According to ML-r²SCAN, AlMgPd4 (C2/c) has an average interband contribution to Im(ε) in the 800–2500 nm range of 30.5. According to ML-r²SCAN, IrMgRh4Zn2 (P4/mmm) has an average interband contribution to Im(ε) in the 800–2500 nm range of 55.5.